Estimates for ideal, clean interfaces

| formula | functional | work of separation [J/m²] |
|---|---|---|
| P-3m1 SrZn2As2(0001) on P-3m1 Ge2As2Te5(0001) | surrogate r²SCAN+rVV10 | 0.57 |